Surrogate-model predictions for real and hypothetical materials (not calculations):

Task: estimate the ML-r²SCAN+rVV10 result for amorphous (Al2O3)0.9(Ta2O5)0.1 (remark: a learned potential made the glass).
Answer: Young modulus 157 GPa

Q: What does ML-r²SCAN give for HfTi on amorphous ZrO2 with 7 O/nm² between them (remark: a learned potential made the glass; this method failed a lab check)?
A: The EWF is 3.58 eV.

Task: estimate the ML-r²SCAN result for Sr2B6O9(OH)4 [P21, #4].
Answer: electron band mass 0.60 m_e

Q: What does ML-r²SCAN with HSE06's shift give for amorphous As11Te17Se72 (at.%) (remark: a learned potential made the glass; this method failed a lab check)?
A: The predicted optical band gap (Tauc) is 1.09 eV.

Q: What does ML-r²SCAN give for NaSc5Se8 [C2/m, #12]?
A: The electron band mass is 0.81 m_e.

Task: estimate the ML-r²SCAN result for LiTi5N6 [C2/m].
Answer: modulus of rigidity (G) 199 GPa

Q: What does ML-r²SCAN give for Sc in contact with AlP(110)?
A: The interface energy is -1.84 J/m^2.

Q: What does ML-HSE06 give for the TmBi2O4Br(001) surface [P4/mmm, #123] (from the bulk band edges) (remark: 4f levels left out)?
A: The ionisation energy is 7.39 eV.

Q: What does ML-r²SCAN+rVV10 give for amorphous Sn52Zr27In21 oxide (remark: a learned potential made the glass)?
A: The Young modulus is 126 GPa.

Q: What does ML-r²SCAN give for the La3CuGeS7(11-22) surface [P63, #173]?
A: The ionisation energy is 5.15 eV.

Task: estimate the ML-r²SCAN result for Pr4Sn30Pd12Pt9Rh2 [Pmm2].
Answer: ω_p 3.54 eV

Q: What does ML-r²SCAN give for PmZrRh [P4/nmm, #129]?
A: The ω_p is 4.19 eV.

Task: estimate the ML-HSE06 result for Cu3CrO6 [R-3].
Answer: predicted E_gap 1.08 eV

Task: estimate the ML-r²SCAN result for CaFeGa2 [P4/mmm, #123].
Answer: ω_p 3.52 eV

Q: What does ML-r²SCAN give for the (100) surface of Cr2SbS2 [P21/m]?
A: The work function is 4.94 eV.

Q: What does ML-GW (G0W0@r²SCAN) give for NaAcTe2 [R-3m, #166]?
A: The predicted E_gap is 2.94 eV.

Task: estimate the ML-r²SCAN with HSE06's shift result for amorphous (Y2O3)0.333(La2O3)0.217(SiO2)0.264(HfO2)0.186 (remark: a learned potential made the glass; this method failed a lab check).
Answer: predicted optical band gap (Tauc) 5.58 eV

Q: What does ML-HSE06 give for Cs8Al3TlZn2Sb8 [C2/c, #15]?
A: The electronic contribution to the dielectric constant is 7.40.

Task: estimate the ML-r²SCAN+rVV10 result for C8H10S2O4 [P-1].
Answer: predicted E_gap 3.06 eV

Task: estimate the ML-r²SCAN result for the SrAg2Sb2(11-2) surface [P21/m, #11].
Answer: work function 4.09 eV

Q: What does ML-r²SCAN give for the Cu4HfO4(112) surface [Immm, #71] (from the bulk band edges)?
A: The ionisation energy is 4.90 eV.

Q: What does ML-r²SCAN+rVV10 give for I4/mmm La2BiO2(101) on P63/mmc BN(0001) (remark: this method failed a lab check)?
A: The work of separation W_sep is 0.35 J/m^2.

Task: estimate the ML-r²SCAN+rVV10 result for BaMg2P2(0001) on Mo2C(010) (remark: this method failed a lab check).
Answer: work of separation W_sep 2.53 J/m^2

Q: What does ML-HSE06 give for MnRuO4 [P2/c, #13]?
A: The electronic contribution to the dielectric constant is 11.5.

Q: What does ML-r²SCAN give for Zr4PtB6 [P-6m2]?
A: The E_f is -0.93 eV/atom.

Q: What does an ML model of a dielectric-dependent hybrid + SOC give for β-AlIn0.5Ga0.5O3/β-AlGaO3 on β-Al1.25Ga0.75O3(010) (remark: this method failed a lab check)?
A: The VBM of β-AlIn0.5Ga0.5O3 relative to β-AlGaO3 is 0.06 eV.

Task: estimate the ML-r²SCAN+rVV10 result for Nb2Se3(10-1) on Ba2PCl(10-14) (remark: this method failed a lab check).
Answer: work of separation W_sep 0.66 J/m^2

Q: What does ML-HSE06 give for the KCdP(101) surface [P4/nmm, #129] (from the bulk band edges)?
A: The ionisation energy is 2.90 eV.

Task: estimate the ML-r²SCAN result for ZnGe3 [Im-3, #204].
Answer: direction-averaged coefficient of linear thermal expansion (CLTE) at 300 K 10.3 ×10⁻⁶ K⁻¹

Task: estimate the ML-r²SCAN result for Y2C in contact with InAlP2(110).
Answer: interface energy -1.47 J/m^2

Task: estimate the ML-r²SCAN result for Gd3CsO [Pca21].
Answer: ω_p 1.30 eV

Q: What does ML-r²SCAN give for Na3Cd2In3S8 [R-3m, #166]?
A: The modulus of rigidity (G) is 30.7 GPa.